Estimates for ideal, clean interfaces

TaGe2 (0001) (P6_222)/Sm (0001) (P6_3/mmc) stack / ML-r2SCAN+rVV10 / work of separation 2.96 J/m²
YRh2 (110) (Fd-3m)/Pd4Se (100) (P-42_1c) stack / ML-r2SCAN+rVV10 / work of separation 3.93 J/m²
LiTa3O8 (010) (C2/c)/ZnO2H2 (001) (P2_12_12_1) stack / ML-r2SCAN+rVV10 / work of separation 1.59 J/m²
TiO2 (112) (I4_1/amd)/CaMoO4 (001) (I4_1/a) stack / ML-r2SCAN+rVV10 / work of separation 1.61 J/m²
NiAl (111) (Pm-3m)/TmTl (111) (Pm-3m) stack / ML-r2SCAN+rVV10 / work of separation 2.89 J/m²
Cmc21 MoP2(111) on R-3m RbTmS2(10-14) / ML-r2SCAN+rVV10 (remark: this method failed a lab check: work of separation) / work of separation 0.91 J/m²
LaGa2 (10-12) (P6/mmm)/Ag (110) (Fm-3m) stack / ML-r2SCAN+rVV10 / work of separation 2.01 J/m²
AlNbO4 (20-1) (C2/m)/Te (10-10) (P3_121) stack / ML-r2SCAN+rVV10 / work of separation 0.29 J/m²
Ra (110) (Im-3m)/InGaAs2 (100) (P-4m2) [zincblende (110)] stack / ML-r2SCAN+rVV10 (remark: this method failed a lab check: work of separation) / work of separation 1.16 J/m²
ThP (100) (Fm-3m)/SrMg (110) (Pm-3m) stack / ML-r2SCAN+rVV10 / work of separation 1.15 J/m²
Cmcm YSi(111) on F-43m InSb(110) / ML-r2SCAN+rVV10 (remark: this method failed a lab check: work of separation) / work of separation 1.09 J/m²
LaOBr (001)/Re (0001) interface / ML-r2SCAN+rVV10 (remark: this method failed a lab check: a work of adhesion's change between two substrates) / work of separation 0.52 J/m²
Pm-3m MgPd(110) on P-62m CaAgAs(10-10) / ML-r2SCAN+rVV10 (remark: this method failed a lab check: work of separation) / work of separation 1.87 J/m²
Li3Sb (110) (Fm-3m)/ZnF2 (100) (P4_2/mnm) stack / ML-r2SCAN+rVV10 / work of separation 1.45 J/m²
V(110) on CoSi2(111) (fluorite structure) / ML-r2SCAN+rVV10 (remark: this method has passed no lab check, and failed one on pairs that react) / work of separation 4.63 J/m²
P-3m1 CaCd2P2(0001) on I4/mmm Rb2HgO2(101) / ML-r2SCAN+rVV10 / work of separation 0.71 J/m²
P63/mcm Hf5Al3N(10-10) on Fm-3m Co2FeSi(110) / ML-r2SCAN+rVV10 / work of separation 4.03 J/m²
Fddd TiSi2(111) on Imm2 Cu2SnTe3(010) / ML-r2SCAN+rVV10 / work of separation 0.93 J/m²
Pnnm FeP2(101) on F-43m CuBr(100) / ML-r2SCAN+rVV10 / work of separation 0.95 J/m²
Cu2SnTe3 (101) (Imm2)/NdPt2 (100) (Fd-3m) stack / ML-r2SCAN+rVV10 / work of separation 2.11 J/m²
Mo5Si3 (110) (I4/mcm)/SiTe2 (0001) (P-3m1) stack / ML-r2SCAN+rVV10 / work of separation 2.61 J/m²
LiZnP (110) (F-43m)/BeS (110) (F-43m) stack / ML-r2SCAN+rVV10 / work of separation 0.32 J/m²
Cs (100) (Im-3m)/V3B4 (001) (Immm) stack / ML-r2SCAN+rVV10 / work of separation 0.48 J/m²
Sc5Si3 (0001) (P6_3/mcm)/TaNi2 (110) (I4/mmm) stack / ML-r2SCAN+rVV10 / work of separation 3.81 J/m²